Learned estimates of DFT results (not simulated directly)

compound & space group & functional & spin-splitting parameter α of the conduction band [eV Å] \\
\hline
IInO$_{8}$Ti$_{2}$ & Cmmm & ML-r²SCAN with spin–orbit coupling & 0.0000 \\
KO$_{12}$P$_{3}$Sn$_{2}$ & R$\bar{3}$ & ML-r²SCAN with spin–orbit coupling & 0.0000 \\